At the ML-r2SCAN+rVV10 level, CaHAsO₄·H₂O (space group Pbcn) shows an electron DOS effective mass of 0.53 m_0.
According to ML-r²SCAN, Zr₂GeO₆ (space group C2/c) has an electron DOS effective mass of 3.6 m_0.
According to ML-r²SCAN, Ca₃₁ZnO₃₂ (space group P6₃/mcm) has an electron DOS effective mass of 0.60 m_0.
At the ML-r2SCAN+rVV10 level, C₂₂H₃₀N₄O₆ (space group P1̄) shows an electron DOS effective mass of 6.8 m_0.
At the ML-r2SCAN+U level, MgMo₃F₂₀ (space group P1̄) shows an electron DOS effective mass of 17.5 m_0.
At the ML-r2SCAN+U level, ZnFeHf2O6 (space group P1) shows an electron DOS effective mass of 0.51 m_0.
According to ML-r2SCAN+rVV10, InGa₂As₃ (space group Cc) has an electron DOS effective mass of 0.048 m_0.
At the ML-r2SCAN+rVV10 level, CsKPtCl₆ (space group P312) shows an electron DOS effective mass of 9.8 m_0.
At the ML-r2SCAN+rVV10 level, Rb3TlZr2S6 (space group C2/m) shows an electron DOS effective mass of 2.19 m_0.
According to ML-r²SCAN, Zn₂WO₅ (space group Pnma) has an electron DOS effective mass of 2.38 m_0.
At the ML-r²SCAN level, Sr₃ZnAl₄O₁₀ (space group Pca2₁) shows an electron DOS effective mass of 0.44 m_0.
According to ML-r2SCAN+rVV10, Rb4Ac3LaMnS10 (space group R-3m) has an electron DOS effective mass of 3.3 m_0.
At the ML-r2SCAN+rVV10 level, Ga₂Cu₄Se₁₅ (space group P2₁) shows an electron DOS effective mass of 1.60 m_0.
According to ML-r2SCAN+U, BaCa₃Mn₂O₈ (space group P4mm) has an electron DOS effective mass of 1.13 m_0.
At the ML-r²SCAN level, yttrium orthoniobate (space group P2₁/c) shows an electron DOS effective mass of 1.69 m_0.
At the ML-r²SCAN level, AgBF4 (space group Cmcm) shows an electron DOS effective mass of 0.67 m_0.
According to ML-r2SCAN+rVV10, CsSb₄O₆F (space group P6/mmm) has an electron DOS effective mass of 1.71 m_0.
At the ML-r2SCAN+rVV10 level, Sb₂CuF₁₂ (space group P1̄) shows an electron DOS effective mass of 13.3 m_0.
At the ML-r²SCAN level, NaBa3RuO6 (space group R-3c) shows an electron DOS effective mass of 10.8 m_0.
According to ML-r²SCAN, Ge₂CO₆ (space group Fm3̄m) has an electron DOS effective mass of 0.53 m_0.
At the ML-r2SCAN+rVV10 level, Ge₂SnSe₄ (space group P2₁/c) shows an electron DOS effective mass of 0.96 m_0.
At the ML-r²SCAN level, CsEuP₄O₁₂ (space group P2₁/c) shows an electron DOS effective mass of 15.9 m_0.
According to ML-r²SCAN, K₃Cu₂PaS₆ (space group C2/m) has an electron DOS effective mass of 10.0 m_0.
At the ML-r²SCAN level, Na₂ScInSi₄O₁₂ (space group C2) shows an electron DOS effective mass of 0.52 m_0.
According to ML-r2SCAN+rVV10, C₁₄H₁₁NO (space group P1̄) has an electron DOS effective mass of 5.6 m_0.
At the ML-r2SCAN+U level, CaNiCoF₆ (space group P4₂nm) shows an electron DOS effective mass of 27 m_0.
According to ML-r²SCAN, CaZn₂PdF₈ (space group P2₁/c) has an electron DOS effective mass of 21.7 m_0.
According to ML-r2SCAN+rVV10, C₈H₈I₂N₄Pd (space group P1̄) has an electron DOS effective mass of 5.5 m_0.
At the ML-r2SCAN+rVV10 level, Fr₂HgBr₂F₂ (space group I4/mmm) shows an electron DOS effective mass of 0.49 m_0.
At the ML-r2SCAN+rVV10 level, Rb3ScBi2S6 (space group C2/m) shows an electron DOS effective mass of 0.91 m_0.
At the ML-r2SCAN+rVV10 level, K2LiBiBr6 (space group I4/m) shows an electron DOS effective mass of 1.61 m_0.
At the ML-r2SCAN+rVV10 level, GeP₂S₆ (space group C2) shows an electron DOS effective mass of 0.53 m_0.